- La3Sm3Ga10Si2O28 (Pm, monoclinic): ML-DFT-r2SCAN shear modulus 69 GPa